Estimated by a model fitted to DFT

Q: What does ML-estimated HSE06 hybrid DFT give for interstitial Cu next to interstitial vanadium (V, which isn't a vacancy) in monoclinic HfO2 (P21/c) (remark: shallow levels aren't counted)?
A: The acceptor level (0/−) above Ev is 4.93 eV.

Q: What does estimated HSE06 hybrid DFT give for K_Ga–Li_i in gallium nitride?
A: The pairing energy (neutral pair from neutral constituents, positive if bound) is 3.08 eV.

Q: What does ML-HSE06 hybrid DFT give for N_O–Re_Si in α-quartz silica?
A: The pairing energy (neutral pair from neutral constituents, positive if bound) is 3.04 eV.

Task: estimate the estimated r2SCAN meta-GGA result for Mo migration by the vacancy mechanism in CoSi2 (Fm-3m) (fluorite-type, on Si's site, paired with a vacancy of Si).
Answer: migration barrier 2.17 eV

Task: estimate the ML-r2SCAN meta-GGA result for Cu_i diffusion in θ-alumina (q=+2).
Answer: migration barrier 0.29 eV

Q: What does ML-HSE06 hybrid DFT give for F on N's site next to F on N's site in BN (F-43m)?
A: The pairing energy (neutral pair from neutral constituents, positive if bound) is 1.8 eV.

Q: What does estimated HSE06 hybrid DFT give for B_Mo–Br_S in 2H-molybdenum disulfide (P63/mmc)?
A: The pairing energy (B_Mo^{2-} + Br_S^{+} ⇌ (B_Mo–Br_S)^{-}, positive if bound) is 1.31 eV.

Q: What does surrogate HSE06 hybrid DFT give for Ta on Zr's site next to W on Zr's site in monoclinic ZrO2 (P21/c)?
A: The pairing energy (Ta_Zr^{0} + W_Zr^{-} ⇌ (Ta_Zr–W_Zr)^{-}, positive if bound) is 0.15 eV.

Task: estimate the surrogate HSE06 hybrid DFT result for Ge on C's site next to interstitial Li in C (Fd-3m).
Answer: pairing energy (n-type limit, EF = Ec, positive if bound) 1.48 eV

Task: estimate the ML-predicted HSE06 hybrid DFT result for Ag on Al's site next to Sc on Al's site in wurtzite AlN (P63mc).
Answer: pairing energy (Ag_Al^{2-} + Sc_Al^{0} ⇌ (Ag_Al–Sc_Al)^{2-}, positive if bound) 0.11 eV

Task: estimate the ML-estimated HSE06 hybrid DFT result for Cu_Ge–N_O in quartz-type germanium dioxide.
Answer: pairing energy (Cu_Ge^{0} + N_O^{2+} ⇌ (Cu_Ge–N_O)^{2+}, positive if bound) 3.85 eV

Task: estimate the ML-predicted HSE06 hybrid DFT result for Fe_i–Si_i in silicon.
Answer: pairing energy (Fe_i^{0} + Si_i^{0} ⇌ (Fe_i–Si_i)^{0}, positive if bound) 1.55 eV

Task: estimate the ML-r2SCAN meta-GGA result for Cr_i diffusion in bixbyite indium oxide (q=+2).
Answer: migration barrier 1.02 eV

Task: estimate the surrogate HSE06 hybrid DFT result for Fe_Si–Mg_Si in zircon-type hafnium silicate.
Answer: pairing energy (n-type limit, EF = Ec, positive if bound) -1.43 eV

Task: estimate the ML-HSE06 hybrid DFT result for Ga_Si–Mg_Si in zinc-blende SiGe (atomically ordered alloy).
Answer: pairing energy (Ga_Si^{-} + Mg_Si^{0} ⇌ (Ga_Si–Mg_Si)^{-}, positive if bound) 0.07 eV

Task: estimate the ML-HSE06 hybrid DFT result for Ca_Mg–N_O in magnesium oxide (remark: shallow levels aren't counted).
Answer: transition level (4+/3+) above Ev 0.06 eV

Task: estimate the ML-r2SCAN meta-GGA result for As_i diffusion in cuprite cuprous oxide (q=+1).
Answer: migration barrier 0.66 eV

Task: estimate the surrogate HSE06 hybrid DFT result for migration of the F_C–V_C pair in 4H-silicon carbide (q=+1).
Answer: migration barrier 3.96 eV

Task: estimate the ML-HSE06 hybrid DFT result for Fe_i diffusion in zinc oxide (q=+2).
Answer: migration barrier 0.91 eV

Q: What does ML-predicted r2SCAN meta-GGA give for Cr_i diffusion in fluorite-type calcium fluoride (q=+3)?
A: The migration barrier is 2.29 eV.

Q: What does ML-predicted r2SCAN meta-GGA give for Nb_i diffusion in β-gallium oxide (q=+4)?
A: The migration barrier is 1.4 eV.

Task: estimate the estimated HSE06 hybrid DFT result for Cd_Si–Co_i in disilicon dinitride oxide (Cmc21) (remark: shallow levels aren't counted).
Answer: transition level (−/3−) above Ev 6.24 eV

Q: What does ML-predicted HSE06 hybrid DFT give for S on Ge's site next to Zn on Ge's site in diamond-cubic Ge (Fd-3m)?
A: The pairing energy (neutral pair from neutral constituents, positive if bound) is 2.47 eV.

Q: What does surrogate HSE06 hybrid DFT give for Be on Sn's site next to Hf on Sn's site in α-SnO (P4/nmm)?
A: The pairing energy (Be_Sn^{2-} + Hf_Sn^{0} ⇌ (Be_Sn–Hf_Sn)^{2-}, positive if bound) is 0.1 eV.

Q: What does surrogate HSE06 hybrid DFT give for Be_Zr–Sc_Hf in HZO (Pc) (atomically ordered alloy)?
A: The pairing energy (Be_Zr^{0} + Sc_Hf^{-} ⇌ (Be_Zr–Sc_Hf)^{-}, positive if bound) is 0.77 eV.

Task: estimate the ML-predicted HSE06 hybrid DFT result for Sc_Ga–Zn_Ga in gallium phosphide.
Answer: pairing energy (p-type limit, EF = Ev, positive if bound) 0.02 eV

Task: estimate the surrogate HSE06 hybrid DFT result for K on Ti's site next to Ti on O's site in rutile TiO2 (P42/mnm).
Answer: pairing energy (K_Ti^{3-} + Ti_O^{4+} ⇌ (K_Ti–Ti_O)^{+}, positive if bound) 1.65 eV